Machine-learning estimates (not simulated directly)

When B and Ge on each other's sites in Nb5Ge3B (P63/mcm) (charge: 0) is calculated with ML-r²SCAN, the energy cost of swapping two nearby atoms is 2.8 eV.
We ran ML-r²SCAN+rVV10 on the AuIn₂(111)/1L-GaS contact and found that its work of adhesion W_adh for rigid separation is 0.3 J/m^2.